Crystal  Space group  Method  Result
SrZnZr2N4  Cmcm  ML-DFT (r2SCAN)  density 6.1 g/cm³
hexagonal Y3Pt2In3  P-62m, No. 189  ML-DFT (r2SCAN)  formation energy with spin-orbit coupling -1.0 eV/atom